Compound	Space group	System	Theory	Remark	Result
GeSe2	Fdd2, #43	europium replacing germanium (Eu_Ge)	an ML model of the study of a defect (r²SCAN+rVV10, against HSE06's band edges, with one trapped carrier's self-interaction removed)	further charges may be stable	E_form (mid-gap Fermi level, growth conditions favoring the defect) 1.80 eV
Sr2TeF2	I4/mmm, #139	bromine replacing tellurium (Br_Te), under the most favorable growth conditions for the defect	ML-r²SCAN with HSE06 band edges	further charges may be stable	formation energy (E_F = E_g/2) -0.63 eV
InMgAgSe3	Cm, #8	magnesium-site vacancy (V_Mg), under the most favorable growth conditions for the defect	ML-r²SCAN+rVV10 with HSE06 band edges	further charges may be stable	formation energy (E_F = E_g/2) 1.12 eV
YPO4	I4_1/amd, #141	nitrogen replacing oxygen (N_O), under the most favorable growth conditions for the defect	ML-r²SCAN with HSE06 band edges	further charges may be stable	formation energy (E_F = E_g/2) 1.20 eV
ZnCu2GeS4	I-42m, #121	scandium replacing copper (Sc_Cu)	an ML model of the study of a defect (r²SCAN, against HSE06's band edges)	further charges may be stable	E_form (mid-gap Fermi level, growth conditions favoring the defect) 2.72 eV
Co2Nb2Ta4Mg2O19	Pmmn, #59	bromine replacing oxygen (Br_O), under the most favorable growth conditions for the defect	ML-r²SCAN with HSE06 band edges	further charges may be stable	formation energy (E_F = E_g/2) 1.26 eV
In2Sr2O5	Ima2, #46	fluorine replacing oxygen (F_O), under the most favorable growth conditions for the defect	ML-r²SCAN with HSE06 band edges	further charges may be stable	formation energy (E_F = E_g/2) -0.16 eV
Nb6As3P9Ir2O48	P1	W on Nb's site, in the growth that favours it most	ML-r²SCAN with HSE06 band edges	further charges may be stable	formation energy (E_F = E_g/2) 0.11 eV
In4Li4Sb2Te7S4	C2, #5	lithium-site vacancy (V_Li), under the most favorable growth conditions for the defect	ML-r²SCAN+rVV10 with HSE06 band edges	further charges may be stable	formation energy (E_F = E_g/2) 0.34 eV
GeS	P6_3/mmc, #194	sulfur-site vacancy (V_S), under the most favorable growth conditions for the defect	ML-r²SCAN+rVV10 with HSE06 band edges	further charges may be stable	formation energy (E_F = E_g/2) 1.54 eV
In2SrP2	P6_3/mmc, #194	phosphorus-site vacancy (V_P), under the most favorable growth conditions for the defect	ML-r²SCAN with HSE06 band edges	further charges may be stable	formation energy (E_F = E_g/2) 1.76 eV
ordered In0.5Ga0.5P	R3m, #160	interstitial hydrogen (H_i), under the most favorable growth conditions for the defect	ML-r²SCAN with HSE06 band edges	further charges may be stable	formation energy (E_F = E_g/2) 1.69 eV